formula & symmetry & system & theory & remark & result \\
\hline
Lu2NiO5 & P-1 & neutral O vacancy (V_O), O-rich growth conditions & ML-r2SCAN+U & - & ΔE_f 1.25 eV \\
ordered ZnGe0.125Si0.875Sb0.5As1.5 & P1 & antisite Sb on the Zn sublattice (Sb_Zn) & ML-r2SCAN+rVV10 with HSE06 band edges & further charges may be stable & trap level E_t − E_v (−1/0) 1.14 eV \\
C7H12F2O & P-1 & - & ML-r2SCAN+rVV10 & - & hole effective mass 13.3 m0 \\
BiF7Ru(112) surface & P2_1 & from the bulk band edges & ML-hybrid DFT (HSE06) & - & ionization potential (IP) 8.77 eV \\